Approximate values from a learned model for materials that may not exist

When MgCuBi(1 1 0) surface [No. 216] is calculated with ML-DFT-r2SCAN, the r²SCAN ΔE_ads(C) is 3.73 eV. We ran ML-DFT-r2SCAN on TaAsO4 [No. 2] (remark: without LO-TO splitting) and found that its highest-frequency Γ mode without LO–TO splitting is 940 cm^-1. When a Se-on-S antisite (Se(S)) in molybdenum sulfide selenide [No. 164] (in the growth that favours it most) is calculated with ML-r2SCAN+rVV10 with HSE06 band edges (remark: further charges may be stable), the midgap formation energy is -0.04 eV. We ran ML-RPBE on Y2Au4Al3(0 1 0) surface [No. 64] and found that its O adsorption energy (RPBE) is -2.00 eV. We ran ML-DFT-r2SCAN on NaZn2AlS4 [No. 6] and found that its clamped-ion permittivity ε∞ computed with the r2SCAN functional is 4.51. We ran ML-DFT-r2SCAN on Pt with Te in solid solution (800 K) and found that its Gibbs energy of GB segregation is -0.72 eV. When Ta6AlFe9Si [No. 139] is calculated with ML-r2SCAN, quasi-harmonic to first order, the r²SCAN orientation-averaged coefficient of linear thermal expansion at room temperature is 6.6 ppm/°C. When the In0.3125Al0.6875As0.8125P0.1875–Al0.5625In0.4375As heterointerface, coherently strained to (001)-oriented AlAs is calculated with ML-HSE06+SOC (remark: this method failed a lab check), the conduction band step from the first layer to the second layer is -0.03 eV. When CsGdTe2 [No. 194] is calculated with ML-DFT-HSE06, the estimated bandgap energy is 2.01 eV. When Cl on S's site in GaS2 [P1] is calculated with ML-r2SCAN+rVV10 with HSE06 band edges (remark: further charges may be stable), the (0/-1) thermodynamic transition level above the valence band edge is 1.22 eV. We ran ML-r2SCANh on NaLa2NS2 [No. 164] (remark: without LO-TO splitting) and found that its highest-frequency Γ mode without LO–TO splitting is 438 cm^-1. When Nb24.3Ta4.3O71.4 glass is calculated with ML-r2SCAN+rVV10 (remark: a learned potential made the glass), the mass density ρm is 4.56 g cm⁻³. When Na5Al3Ag2SnP6 [No. 2] is calculated with ML-r2SCAN+rVV10, the estimated bandgap energy is 1.32 eV. When TiTaFe4Ge2 [No. 166] is calculated with ML-DFT-r2SCAN, the rigidity modulus is 108 GPa. We ran ML-r2SCAN+rVV10 on ordered Al0.375In0.25Ga0.375As [No. 31] and found that its average lattice thermal conductivity κL at room temperature without isotope scattering (Boltzmann transport equation, r2SCAN) is 18.5 W m-1 K-1. We ran ML-DD-r2SCANH with spin-orbit coupling on LiCd3AlAs2Se2 [No. 10] and found that its estimated bandgap energy is 1.43 eV.